# Estimates from a network trained on simulations for possibly hypothetical materials

[ML-HSE06 + spin-orbit coupling] Al0.6875Ga0.3125As0.4375P0.5625/AlP0.875As0.125 interface, strained to GaAs (001): estimated bandgap of the second layer = 1.86 eV
[ML-r²SCAN+rVV10] GaPTe2 in R3m: C13 = 13 GPa
[ML-HSEsol] Sm3PO6 in R-3: volume = 14.5 A^3/atom
[ML-r2SCAN] Al3Rh4MgCa2 in P-4m2: ρ = 5.39 g/cm³
[ML-r2SCAN] Y2Pt6NiB in I-4m2: R(633 nm) = 58.8 %
[ML-r2SCAN] Al8Au6Ca in R-3: total density of states (TDOS) at EF = 0.227 per eV per atom
[ML-r²SCAN+rVV10 shifted to the HSE06 gap] Sn4GeTe4Si in R3m: refractive index nc at 589 nm = 5.38
[ML-r2SCAN] La2NiAs2Pd in P4/mbm: C11 = 157 GPa
[ML-r²SCAN+rVV10] CdCa2P2 in Cmc21: estimated fundamental gap including spin–orbit effects = 1.55 eV
[ML-r2SCAN] ordered Al1.5Ga0.5Au in P4/mmm: width of the hyperbolic region = 0.000 eV
[ML-r2SCAN] Hf2GaBi2Sb in P-4m2: R at the reflectance dip = 46.2 %
[ML-r2SCAN] Y7AuCo2 in Cm: absorptive part of the interband relative permittivity at 2 eV = 18.4
[ML-r²SCAN+rVV10] Fe (110) bonded to ZrO2-terminated BaZrO3 (001) (remark: this method failed a lab check): contact angle = 117 degrees
[ML-r2SCAN] Sc2Ti10Nb3 in P-1: Pugh's ductility index (B/G) = 2.70
[ML-r²SCAN+rVV10 and r²SCAN] Au2BaSiS4 in I222: highest thickness coupling coefficient k_t² = 0.30 %
[ML-r2SCAN] BiMnY4 in C2/c: C33 = 78 GPa